Sn2InBiSe5 in Cmc21 by ML-r2SCAN+rVV10 shifted to the HSE06 gap => estimated absorption onset relative to the band gap 0.23 eV
InLa2AsO7 in P2221 by ML-r2SCAN shifted to the HSE06 gap => estimated absorption onset relative to the band gap 0.47 eV
LaNa3K6Sb4 in P63/mmc by ML-r2SCAN+rVV10 shifted to the HSE06 gap => estimated absorption onset relative to the band gap 0.18 eV
Sr4MnWO8 in Cc by ML-r2SCAN+U shifted to the HSE06 gap => estimated absorption onset relative to the band gap 0.27 eV
K4Na2AsP in P-6m2 by ML-r2SCAN+rVV10 shifted to the HSE06 gap => estimated absorption onset relative to the band gap 0.15 eV
ThPb3K2S6 in C2/m by ML-r2SCAN shifted to the HSE06 gap + SOC => estimated absorption onset relative to the band gap 0.22 eV
WVScO6 in P-31c by ML-r2SCAN+U shifted to the HSE06 gap => estimated absorption onset relative to the band gap 0.19 eV
C11H11CaCuO7 in P-1 by ML-r2SCAN+rVV10 shifted to the HSE06 gap => estimated absorption onset relative to the band gap 0.06 eV
Ac2CuCoO6 in C2/m by ML-r2SCAN+U shifted to the HSE06 gap => estimated absorption onset relative to the band gap 0.58 eV
MnCa2B2SbH9 in P-62m by ML-r2SCAN shifted to the HSE06 gap => estimated absorption onset relative to the band gap 0.17 eV
VMgYb2PoS3O15 in P21/c by ML-r2SCAN+U shifted to the HSE06 gap => estimated absorption onset relative to the band gap 0.03 eV
NaFeLa3S7 in P63 by ML-r2SCAN shifted to the HSE06 gap => estimated absorption onset relative to the band gap 0.07 eV
Cs5GePH4 in Pca21 by ML-r2SCAN+rVV10 shifted to the HSE06 gap => estimated absorption onset relative to the band gap 0.12 eV
TaGaO4 in C2/m by ML-r2SCAN+U shifted to the HSE06 gap => estimated absorption onset relative to the band gap 0.22 eV
C14H20P2S3 in C2 by ML-r2SCAN+rVV10 shifted to the HSE06 gap => estimated absorption onset relative to the band gap 0.07 eV
CsCdMnCl6 in C2 by ML-r2SCAN+U+rVV10 shifted to the HSE06 gap => estimated absorption onset relative to the band gap 0.06 eV
ZrPbSi2O7 in C2 by ML-r2SCAN shifted to the HSE06 gap + SOC => estimated absorption onset relative to the band gap 0.10 eV
KCd2InTe4 in I-42m by ML-r2SCAN+rVV10 shifted to the HSE06 gap => estimated absorption onset relative to the band gap 0.13 eV
MnN2I2 in C2/m by ML-r2SCAN+rVV10 shifted to the HSE06 gap => estimated absorption onset relative to the band gap 0.42 eV
SiIrTe in P21/c by ML-r2SCAN shifted to the HSE06 gap => estimated absorption onset relative to the band gap 0.30 eV
PuMnZn2O6 in Fm-3m by ML-r2SCAN+U shifted to the HSE06 gap => estimated absorption onset relative to the band gap 0.28 eV
PbYCuSe2Te in Cmcm by ML-r2SCAN shifted to the HSE06 gap => estimated absorption onset relative to the band gap 0.57 eV
NpCe2K3Se6 in C2/m by ML-r2SCAN+rVV10 shifted to the HSE06 gap => estimated absorption onset relative to the band gap 0.07 eV
Mn2Ta2Cs3F17 in Imma by ML-r2SCAN shifted to the HSE06 gap => estimated absorption onset relative to the band gap 0.29 eV